Calculated results with some random noise added

crystal & space group & case & theory & remark & result \\
\hline
NiSi & - & Pd_Ni-V_Ni pair, orthorhombic & approximate r2SCAN & - & rate-limiting migration barrier (in all three dimensions) 2.41 eV \\
wurtzite ZnO & - & nearest-neighbor pair of a V_Zn vacancy and a S_O substitution & approximate HSE06 & S_O–v_Zn can rearrange into a lower defect & binding energy (positive if they attract) (S_O(0) + v_Zn(-2) → S_O–v_Zn(-2)) 0.94 eV \\
germanium & - & interstitial Ga atom [+1] & approximate r2SCAN & - & rate-limiting migration barrier (in all three dimensions) 0.81 eV \\
monoclinic HfO2 & - & vacancy on the O sublattice next to an empty O lattice site & approximate HSE06 & - & binding energy for v_O(+1) + v_O(+2) → v_O–v_O(+3) -0.52 eV \\
3C-SiC & - & P substituting for Si next to a V_C vacancy & approximate HSE06 & - & binding energy (positive if they attract) (P_Si(+1) + v_C(+2) → P_Si–v_C(+3)) -0.97 eV \\
zinc-blende GaAs & - & In substituting for Ga next to the Se_As substitutional defect & approximate HSE06 & - & binding energy (positive if they attract) (between neutral defects) 0.16 eV \\
C-type Sc2O3 & - & complex of Mg substituting for Sc and the Si_Sc substitutional defect at nearest-neighbour separation & approximate HSE06 & the host may rearrange around Mg_Sc(+1) & complex binding energy for total charge +2 0.85 eV \\
HfSiO4 & I41/amd & Y-on-Hf substitution in the first coordination shell of F substituting for O & approximate HSE06 & - & binding energy for all-neutral constituents 6.64 eV \\
rock-salt MgO & - & O vacancy paired with the O vacancy & approximate HSE06 & - & binding energy (positive if they attract) (v_O(0) + v_O(+1) → v_O–v_O(+1)) 0.3 eV \\
crystalline InGaZnO4, with Ga and Zn ordered in rows & - & N replacing an O atom next to interstitial F & approximate HSE06 & N_O–F_i can rearrange into a lower defect; F_i can rearrange into a lower defect & complex binding energy, N_O(-1) + F_i(-1) → N_O–F_i(-2) -0.53 eV \\
cubic Y2O3 & - & F_O-V_O complex & approximate HSE06 & - & binding energy at E_F = the host's own trapped hole's level -0.58 eV \\
β-Ga2O3 & C2/m & N on the O site beside Ge replacing a Ga atom & approximate HSE06 & - & binding energy with the Fermi level at mid-gap 0.69 eV \\
TiC & Fm-3m & Ga_Ti–V_Ti pair, rock-salt & approximate r2SCAN & The search reached its limit of time before it had tried every likely hop, so a lower path is likelier than usual; In r2SCAN the search met a form with two or more host atoms on other elements' sites, 3.9 eV under the path's top; The C atoms round a vacancy of Ti can bond to each other in many ways, of which a search meets only some & migration barrier (in all three dimensions) 7.44 eV \\
m-ZrO2 & - & V_O-V_O pair & approximate HSE06 & - & reaction energy gain for v_O(+2) + v_O(+2) → v_O–v_O(+4) -0.69 eV \\
Co & P63/mmc & Si_Co–V_Co pair, hcp & approximate r2SCAN & - & migration energy (within the (0 0 1) plane) 0.06 eV \\
rutile TiO2 & - & 1NN complex of Mg at a site normally held by Ti with a single Mg atom replacing Ti & approximate HSE06 & sensitive to the host's soft mode; the host may rearrange around Mg_Ti–Mg_Ti(0) & reaction energy gain for Mg_Ti(0) + Mg_Ti(0) → Mg_Ti–Mg_Ti(0) 1.28 eV \\